Surrogate-model predictions for possibly hypothetical materials (not simulated directly).

crystalline ZrYN$_{2}$ on an a-HfSiO$_{4}$ substrate
functional: ML-r²SCAN
remark: a learned potential made the glass
unrelaxed work of separation: 1.70 J/m²

Ti$_{3}$Sb on an a-Al$_{2}$O$_{3}$ substrate, interfacial oxygen 4.5 nm⁻²
functional: ML-r²SCAN
remark: a learned potential made the glass
unrelaxed work of separation: 2.36 J/m²

crystalline ReTa on an a-HfO$_{2}$ substrate
functional: ML-r²SCAN
remark: a learned potential made the glass
unrelaxed work of separation: 3.47 J/m²

Rh$_{3}$Fe on an a-HfO$_{2}$ substrate, interfacial oxygen 4.5 nm⁻²
functional: ML-r²SCAN
remark: a learned potential made the glass
unrelaxed work of separation: 2.20 J/m²

Mo3Nb on amorphous SiO2
functional: ML-r²SCAN
remark: a learned potential made the glass
unrelaxed work of separation: 1.92 J/m²

Mo$_{3}$Ag on an a-Al$_{2}$O$_{3}$ substrate
functional: ML-r²SCAN
remark: a learned potential made the glass
unrelaxed work of separation: 1.13 J/m²

Tc$_{3}$Be on an a-HfO$_{2}$ substrate, interfacial oxygen 2 nm⁻²
functional: ML-r²SCAN
remark: a learned potential made the glass
unrelaxed work of separation: 2.75 J/m²

Sc$_{3}$Be on an a-ZrO$_{2}$ substrate
functional: ML-r²SCAN
remark: a learned potential made the glass
unrelaxed work of separation: 4.86 J/m²

MnSi$_{3}$ on an a-Al$_{2}$O$_{3}$ substrate, interfacial oxygen 2 nm⁻²
functional: ML-r²SCAN
remark: a learned potential made the glass
unrelaxed work of separation: 1.88 J/m²

crystalline MoTaC$_{2}$ on an a-Al$_{2}$O$_{3}$ substrate
functional: ML-r²SCAN
remark: a learned potential made the glass
unrelaxed work of separation: 1.16 J/m²

Ru$_{3}$Mn on an a-HfSiO$_{4}$ substrate
functional: ML-r²SCAN
remark: a learned potential made the glass
unrelaxed work of separation: 1.17 J/m²

CdAg on an a-ZrO$_{2}$ substrate
functional: ML-r²SCAN
remark: a learned potential made the glass
unrelaxed work of separation: 0.53 J/m²

Rh3Zn on amorphous Al2O3
functional: ML-r²SCAN
remark: a learned potential made the glass
unrelaxed work of separation: 1.27 J/m²

C3Cr on amorphous HfSiO4
functional: ML-r²SCAN
remark: a learned potential made the glass
unrelaxed work of separation: 0.93 J/m²

Mo$_{3}$Ca on an a-Al$_{2}$O$_{3}$ substrate, interfacial oxygen 2 nm⁻²
functional: ML-r²SCAN
remark: a learned potential made the glass
unrelaxed work of separation: 2.50 J/m²

crystalline Ti$_{3}$TaC$_{4}$ on an a-Al$_{2}$O$_{3}$ substrate, interfacial oxygen 4.5 nm⁻²
functional: ML-r²SCAN
remark: a learned potential made the glass
unrelaxed work of separation: 2.59 J/m²